Within ML-r²SCAN, Y6ZnGa2Sn3 (P63/mmc, #194) is found to have a R_min at the reflectivity dip of 43 %.
Rh3In2Ga (P-62m, #189) was studied in ML-r²SCAN, where its R_min at the reflectivity dip equals 40 %.
Within ML-r2SCAN+rVV10, Y8PtTe4Au3 (R-3m, #166) is found to have a R_min at the reflectivity dip of 25 %.
FeN7 (Fmmm, #69) was studied in ML-r²SCAN, where its R_min at the reflectivity dip equals 14 %.
Pd2AuCd8 (Immm, #71) was studied in ML-r²SCAN, where its R_min at the reflectivity dip equals 58 %.
Within ML-r²SCAN, Hf2AgBa6 (P6/mmm) is found to have a R_min at the reflectivity dip of 47 %.
Within ML-r²SCAN, RhSr3Ir2 (Ibam, #72) is found to have a R_min at the reflectivity dip of 40 %.
Within ML-r²SCAN, Hf3Ir2Mo3 (P-62m, #189) is found to have a R_min at the reflectivity dip of 52 %.
Within ML-r2SCAN+rVV10, CaLiBi2 (P4/nmm) is found to have a R_min at the reflectivity dip of 21 %.
Y6C3S2 (C2/m, #12) was studied in ML-r²SCAN, where its R_min at the reflectivity dip equals 26 %.
Within ML-r²SCAN, Ga21CoIrPt14 (P-4m2) is found to have a R_min at the reflectivity dip of 48 %.
Y6SbFe5 (C2/m, #12) was studied in ML-r2SCAN+rVV10, where its R_min at the reflectivity dip equals 45 %.
Within ML-r²SCAN, ZrAgZn2 (Cmcm, #63) is found to have a R_min at the reflectivity dip of 47 %.
La3In2V (P-3m1, #164) was studied in ML-r²SCAN, where its R_min at the reflectivity dip equals 53 %.
V3Ti2Cr4 (Cm) was studied in ML-r²SCAN, where its R_min at the reflectivity dip equals 52 %.
Ba3IrIn (Pmmn) was studied in ML-r²SCAN, where its R_min at the reflectivity dip equals 39 %.
Ga3Fe8Co4Ni8Pt (C2/m, #12) was studied in ML-r²SCAN, where its R_min at the reflectivity dip equals 55 %.
MgAg2Sn2 (Pmmn, #59) was studied in ML-r²SCAN, where its R_min at the reflectivity dip equals 64 %.
TaZrPt4Ga2 (P-6m2) was studied in ML-r²SCAN, where its R_min at the reflectivity dip equals 40 %.
Within ML-r²SCAN, NiIn2 (I4/mcm, #140) is found to have a R_min at the reflectivity dip of 53 %.
Within ML-r²SCAN, Sr2Au3Sc4Ge (P-4m2) is found to have a R_min at the reflectivity dip of 40 %.
Within ML-r²SCAN, Hf4Ge2CN (P-3m1) is found to have a R_min at the reflectivity dip of 48 %.
Within ML-r²SCAN, YMgAl2 (Cmcm, #63) is found to have a R_min at the reflectivity dip of 55 %.
Within ML-r²SCAN, PaPGe2 (P4/nmm, #129) is found to have a R_min at the reflectivity dip of 50 %.